Surrogate-model predictions

compound & functional & remark & work of separation W$_{sep}$ [J/m2] \\
\hline
R-3m RbYS2(10-11) on R-3m RbLaSe2(10-14) & ML-estimated r2SCAN+rVV10 & - & 0.33 \\
Tl(0001)–cuprite-structured Cu$_{2}$O(111) interface & ML-estimated r2SCAN+rVV10 & this method failed a lab check: a work of adhesion's change between two substrates & 1.22 \\
D019 Ti$_{3}$Al(10$\bar{1}$0)/hexagonal SrAgP(10$\bar{1}$4) stack & ML-estimated r2SCAN+rVV10 & this method failed a lab check: work of separation & 2.15 \\
Sr(111)–rock salt-structured HfC(001) interface & ML-estimated r2SCAN+rVV10 & this method has passed no lab check, and failed one on pairs that react & 1.33 \\
hexagonal ZnO(11$\bar{2}$0)/orthorhombic BaAu$_{2}$P$_{4}$(001) stack & ML-estimated r2SCAN+rVV10 & - & 1.09 \\
cubic SrHg(100)/cubic Ca(100) stack & ML-estimated r2SCAN+rVV10 & - & 1.82 \\
cubic ScSb(100)/trigonal B$_{2}$O$_{3}$(01$\bar{1}$1) stack & ML-estimated r2SCAN+rVV10 & this method failed a lab check: work of separation & 0.34 \\
tetragonal Y$_{2}$BiO$_{2}$(001)/cubic Laves phase YRh$_{2}$(100) stack & ML-estimated r2SCAN+rVV10 & - & 2.81 \\
tetragonal Pd$_{4}$S(100)/tetragonal SrO$_{2}$(001) stack & ML-estimated r2SCAN+rVV10 & this method failed a lab check: work of separation & 0.93 \\
Fm-3m ZrN(100) on R-3c Ni3C(10-14) & ML-estimated r2SCAN+rVV10 & - & 3.39 \\
cubic VN(100)/tetragonal CoGa$_{3}$(001) stack & ML-estimated r2SCAN+rVV10 & - & 1.73 \\
cubic ScNiBi(110)/cubic CsAu(110) stack & ML-estimated r2SCAN+rVV10 & - & 1.18 \\
I41md NbP(101) on Fm-3m BaS(100) & ML-estimated r2SCAN+rVV10 & this method failed a lab check: work of separation & 0.94 \\
tetragonal MoB(001)/body-centered cubic V(110) stack & ML-estimated r2SCAN+rVV10 & - & 5.83 \\
cubic ScPd$_{3}$(100)/cubic LaSe(100) stack & ML-estimated r2SCAN+rVV10 & - & 2.39 \\
C54 RuAl$_{2}$(001)/rhombohedral RbLuS$_{2}$(0001) stack & ML-estimated r2SCAN+rVV10 & - & 0.36 \\
Fd-3m YIr2(100) on F-43m CuI(100) & ML-estimated r2SCAN+rVV10 & this method failed a lab check: work of separation & 1.39 \\
face-centered cubic Pb(111)/CsCl-type VTc(111) stack & ML-estimated r2SCAN+rVV10 & - & 2.65 \\
I4/mmm Dy2O2Te(101) on Pnnm RuSb2(010) & ML-estimated r2SCAN+rVV10 & - & 0.64 \\
TiSi$_{2}$(001) (Fddd)/hexagonal Li$_{3}$P(0001) stack & ML-estimated r2SCAN+rVV10 & this method failed a lab check: work of separation & 0.88 \\
cubic RhSi(110)/hexagonal Zr$_{5}$Al$_{3}$C(10$\bar{1}$0) stack & ML-estimated r2SCAN+rVV10 & - & 3.48 \\
cubic NbO(100)/hexagonal PtSb(10$\bar{1}$1) stack & ML-estimated r2SCAN+rVV10 & - & 3.31 \\
Co2Si-type Ni$_{2}$Ge(100)/cubic Laves phase LuIr$_{2}$(100) stack & ML-estimated r2SCAN+rVV10 & - & 3.78 \\
tetragonal Nb$_{5}$Te$_{4}$(110)/cubic CsBr(110) stack & ML-estimated r2SCAN+rVV10 & this method failed a lab check: work of separation & 0.31 \\
P4/mcc NbTe4(100) on Fm-3m Co2FeAl(110) & ML-estimated r2SCAN+rVV10 & - & 1.49 \\
P-3m1 BaMg2Bi2(10-11) on Pnma SrCaGe(100) & ML-estimated r2SCAN+rVV10 & - & 0.88 \\
orthorhombic Ru$_{5}$Si$_{3}$(100)/hexagonal WB$_{2}$(0001) stack & ML-estimated r2SCAN+rVV10 & - & 5.55 \\
tetragonal Ni$_{2}$B(101)/orthorhombic ZrPtGe(100) stack & ML-estimated r2SCAN+rVV10 & - & 4.41 \\
cubic FeNi$_{3}$(111)/fcc Cu(110) stack & ML-estimated r2SCAN+rVV10 & - & 3.33 \\
cubic YMg(100)/tetragonal TiGa$_{3}$(112) stack & ML-estimated r2SCAN+rVV10 & - & 2.58 \\
cubic Nb$_{3}$Pt(100)/cubic Fe(110) stack & ML-estimated r2SCAN+rVV10 & - & 4.61 \\
NaCl-type NaI(110)/C54 RuAl$_{2}$(111) stack & ML-estimated r2SCAN+rVV10 & - & 0.47 \\